Learned estimates of DFT results for known or invented materials (not calculations).

ML-r2SCAN meta-GGA predicts that a neutral O monovacancy (V_O) in Cs6K3Pa6AuO22 [R3m] (O-rich) has a defect formation energy of 1.14 eV.
ML-r2SCAN meta-GGA predicts that BaNi2Ge [P63/mmc] has a plasma frequency of 4.73 eV.
ML-HSE06 + SOC gives In0.5625Al0.4375As0.25P0.75/In0.5Al0.375Ga0.125As, pseudomorphic on GaP0.8125Sb0.1875(001) (remark: this method failed a lab check) an electron barrier from the first layer into the second of -0.16 eV.
ML-r²SCAN+rVV10 predicts that the SiO2(100) (P41212)/tetragonal AlGaAs2(100) [zincblende (110)] interface (remark: this method failed a lab check) has a work of separation of 2.01 J/m².
ML-r²SCAN+rVV10 with HSE06 band edges gives the cubic Mo(110)/orthorhombic GaO2H(100) contact (remark: this method failed a lab check) an electron barrier of 0.89 eV.
ML-HSE06 + SOC predicts that Ga0.9375In0.0625As/GaP0.3125As0.6875, pseudomorphic on GaAs(001) (remark: this method failed a lab check) has an electron barrier from the first layer into the second of 0.26 eV.
ML-r2SCAN meta-GGA gives Rh3InGe2 [P63/mmc] a shear modulus of 59 GPa.
ML-r2SCAN meta-GGA gives amorphous SiO2/HfO2 with an oxide layer of 50% Ba and 50% Ca (remark: a learned potential made the glass; this method failed a lab check; the HfO2 is largely crystalline) a threshold shift of -1.181 V.